Note: every value here is a machine-learned estimate of the named method's result; none was calculated or measured. Some random noise has been added.

Surrogate r²SCAN puts the impurity-modified work of separation for the Ir (111)/Al₂O₃ (011̄2) (corundum type) interface with 3.1e14 atoms/cm² of O (remark: not checked against measurements) at 0.7 J m-2.
The surrogate HSE06 prediction for the binding energy (positive if they attract) (between neutral defects) of a pair made of Sb at the O position and Ba at the Si position in quartz (SiO2) (P3221) is 6.9 eV.
In the surrogate HSE06 description of the Ga-vacancy pair (Ga_{Si}–Vac_{O}) in zircon-type HfSiO4, the binding energy (positive if they attract) (between neutral defects) is about 4.61 eV.
The value we adopt for the surrogate r²SCAN interfacial segregation energy (energy at the preferred interface site, taking the semiconductor interior as zero) of the Sc/Ge (110) heterointerface hosting a single As atom replacing Ge (remark: an idealized interface) is -1.5 eV.
Using surrogate HSE06, we find that the pair binding energy (neutral defects, positive = bound) for the Ag_i–Mn_Ge center in zinc-blende SiGe (ordered alloy) is 2.06 eV.
